Learned estimates of DFT results for known or invented materials (not first-principles results):

Task: estimate the ML-r2SCAN with hybrid band edges result for the 4H-SiC–a-Ba0.5Si0.5O0.91N0.39 interface (remark: a learned potential made the glass; this method failed a lab check).
Answer: electron injection barrier 0.90 eV

Q: What does ML-r2SCAN with hybrid band edges give for the WSe2 monolayer–a-Ga0.8La0.2O1.5 interface (remark: a learned potential made the glass; this method failed a lab check)?
A: The electron injection barrier is 0.36 eV.